ML estimates for known or invented materials:

compound  symmetry  system  functional  remark  result
(0001)-oriented Sr2H3I surface  No. 164  -  ML-DFT-r2SCAN  -  surface energy 0.34 J m-2
MgSb4Te7  No. 164  Te vacancy hopping, ion charge: -2, path: the easiest  ML-r²SCAN on a learned potential's paths  -  Em 1.14 eV
MnReAs  P-62m  (10-11) surface  ML-DFT-r2SCAN  -  F adsorption energy (r2SCAN) -1.31 eV
interface of LaYO3 with LaScO3, pseudomorphic on KTaO3(001)  -  -  an ML model of a dielectric-dependent hybrid + spin-orbit coupling  this method failed a lab check  electron barrier from LaYO3 into LaScO3 -0.63 eV
(120)-oriented Bi7O6F9 surface  No. 39  -  ML-DFT-r2SCAN  -  surface energy 0.45 J m-2
GaZnYb  No. 186  -  ML-DFT-r2SCAN  -  bulk modulus K 65 GPa
non-crystalline Sc0.4Si0.31Al0.29O1.103N0.368  -  -  ML-DFT-r2SCAN  a learned potential made the glass  E_form -2.76 eV per atom
(023)-oriented Ir2BeZr4 surface  No. 63  -  ML-DFT-r2SCAN  -  surface energy 1.95 J m-2
Cd2YLiTe4  No. 164  -  ML-r²SCAN+rVV10  -  estimated energy band gap 1.47 eV
Si3Ge(110) [diamond structure (100)]/TiO2(112) [I41/amd]  -  -  ML-r²SCAN+rVV10  this method failed a lab check  work of separation (WoS) 1.27 J m-2
non-crystalline 49.3Y2O3·50.7ZrO2  -  -  ML-r²SCAN+rVV10  a learned potential made the glass  Young's modulus E 122 GPa
Be3SiSb2Te2  No. 2  Ni_Be defect  ML-r²SCAN+rVV10 with HSE06 band edges  further charges may be stable  (0/1−) charge transition level above the VBM 0.62 eV